compound & symmetry & functional & interband part of Im ε(ω) at a photon energy of 1 eV \\
\hline
Sc6Nb12In13Ni3Pt6 & P3m1 & ML-DFT (r2SCAN) & 33.9 \\
CaCu₅Ni₄SbSi₂ & No. 99 & ML-DFT (r2SCAN) & 30.6 \\
Ca₃Cu₃Zn & No. 63 & ML-DFT (r2SCAN) & 40.0 \\
Rh3P & Cmcm & ML-DFT (r2SCAN) & 49.4 \\
B₂Co₇Sc₃ & No. 194 & ML-DFT (r2SCAN) & 52.7 \\
Ag₆Pt₂Sn & No. 191 & ML-DFT (r2SCAN) & 28.5 \\
Cr3Ag2Sb4Pd14Pt & P21/m & ML-DFT (r2SCAN) & 43.2 \\
Ir₄Nb₃W & No. 47 & ML-DFT (r2SCAN) & 20.2 \\
InPd₄Sr₅ & No. 123 & ML-DFT (r2SCAN) & 27.5 \\
NbRhSc₄ & No. 216 & ML-DFT (r2SCAN) & 39.5 \\
Ca2Zn3Al6 & P-62m & ML-DFT (r2SCAN) & 26.4 \\
Pt6ZnAg & P4/mmm & ML-DFT (r2SCAN) & 48.1 \\
Ag₂AuZn₅ & No. 139 & ML-DFT (r2SCAN) & 18.1 \\
As₂Se₁₄Tb₃Ti₄ & No. 139 & ML-r2SCAN+rVV10 & 10.3 \\
Hf₅O₂ & No. 15 & ML-DFT (r2SCAN) & 29.2 \\
AlNi₄Te₅ & No. 83 & ML-DFT (r2SCAN) & 25.5 \\